{"formula": "tetragonal Ca₂RhIr₃Sb₄", "sg": "No. 115", "xc": "ML-DFT-r2SCAN", "cohesive energy per atom with spin-orbit coupling (SOC) [eV atom⁻¹]": 4.46}